Compound  Symmetry  Functional  Remark  Result
film of cubic HfC(100) on triclinic Mg2V2O7(001)  -  ML-r2SCAN+rVV10  this method failed a lab check  work of separation 0.95 J/m²
Cr6Zn2Ba2Xe3F50  P-1  ML-r2SCAN+rVV10  -  hole mass 27.9 m_e
tetragonal WSi2(001)/monoclinic ZrMo2O8(20-1) stack  -  ML-r2SCAN+rVV10 with HSE06 band edges  this method failed a lab check  electron barrier 0.46 eV
GaAs0.3125Sb0.6875/In0.375Al0.625Sb on AlSb(001)  -  ML-HSE06 with spin–orbit coupling  this method failed a lab check  electron barrier from the first layer into the second 0.91 eV